Estimates for ideal, clean interfaces

crystal & theory & work of separation [J m-2] \\
\hline
Pnnm FeSe2(101) on P4/nmm LaOBr(001) & ML-estimated r2SCAN+rVV10 & 0.6 \\
tetragonal V$_{3}$B$_{2}$ (201)/tetragonal Mo$_{2}$B (001) junction & ML-estimated r2SCAN+rVV10 & 5.6 \\